# Estimates from a network trained on simulations for real and hypothetical materials

Calculations on Ga3YO [I4/mcm] with ML-DFT-r2SCAN yield a highest plasma frequency of 4.28 eV.
With ML-r2SCAN+rVV10, we obtain for orthorhombic Cs2CdTe2 [Ibam, #72] a hole mass (along c) of 1.62 m_e.
With ML-r2SCAN+rVV10, we obtain for KNdS2 [R-3m] an elastic constant (C44) of 27.1 GPa.
With ML-r2SCAN+U, we obtain for MgCo2Sb2S8 [Cmce] a largest atomic moment of 2.08 μB.
Calculations on a CrB4 (100)/ZnSnO3 (11-20) stack with ML-r2SCAN+rVV10 yield a shortest distance across of 1.60 Å.
Calculations on tetragonal Cr2Co2Ag [P4/mbm, #127] with ML-DFT-r2SCAN yield a cohesive energy with spin-orbit coupling of 3.62 eV/atom.
Calculations on Sc4NbZn5 [P4/mmm] with ML-DFT-r2SCAN yield a resistivity times mean free path along worst axis of 25.6 ×10⁻¹⁶ Ω m².
With ML-r2SCAN+rVV10, we obtain for trigonal La2Y4Sb3N2 [P-3m1, #164] a reflectance (650 nm) of 30.0 %.
With ML-r2SCAN + spin-orbit coupling, we obtain for rhombohedral CaHf4(PO4)6 [R-3, #148] a valence spin splitting coefficient α of 0.0000 eV Å.
Calculations on Y2ScF [P4/nmm] with ML-DFT-r2SCAN yield a cohesive energy of 4.74 eV/atom.
Calculations on a-Al33.3Zr6.4O55.5N4.8 with ML-r2SCAN+rVV10 (remark: a learned potential made the glass) yield a mean bond length of 1.879 Å.
With ML-DFT-r2SCAN, we obtain for Ti3Rh5B2 [P4/mbm] a reflectance (633 nm) of 51.6 %.
Calculations on the Re3B–F-terminated diamond (001) interface with ML-r2SCAN with HSE06 band edges (remark: this method failed a lab check) yield a hole barrier of 3.96 eV.
Calculations on monoclinic NiInMn2O4 [C2/m, #12] with ML-r2SCAN+U yield a mean sound speed of 3.33 km/s.
With ML-DFT-r2SCAN, we obtain for triclinic CuCo4InS8 [P1, #1] a universal anisotropy index of 0.208.
Calculations on Cs3TeO3F3 [R3m] with ML-DFT-r2SCAN yield a hole mass (in the ab plane) of 15.1 m_e.
With ML-DFT-r2SCAN, we obtain for monoclinic V2TeSe2 [P21/m, #11] a states at Fermi level with spin-orbit coupling of 0.314 per eV per atom.
With ML-r2SCAN+rVV10, we obtain for CsZnZrTe3 [P21/m] an absorption of a small sphere in water (700 to 1350 nm) of 3.20 μm²/μm³.
Calculations on Sr3BeGe2 [Ibam] with ML-r2SCAN shifted to the HSE06 gap yield an efficiency of an ideal solar cell 0.5 μm thick by direct absorption of 16.2 %.
Calculations on orthorhombic Hf2Cu3CO9 [Pmn21, #31] with ML-DFT-r2SCAN yield a vibrational free energy (50 K) of 76.5 meV/atom.
Calculations on H in an interstitial position (H_i) in triclinic ordered Ga0.5Al1.5O3 [P-1, #2] (at the chemical potential limit most favorable to the defect) with ML-r2SCAN with HSE06 band edges (remark: further charges may be stable) yield a formation energy with Fermi level at valence band top (charge +1) of -1.88 eV.
With ML-DFT-r2SCAN, we obtain for Ni5SiH [R-3] a mean interband ε2 from 800 to 2500 nm of 44.5.
Calculations on tetragonal SiRuSb [P4/nmm, #129] with ML-DFT-r2SCAN yield a sunlight absorbed by an opaque piece of 53.0 %.
With ML-DFT-r2SCAN, we obtain for CaCo2Ge2 [I4/mmm] an isochoric specific heat at 298 K of 0.382 J/(g K).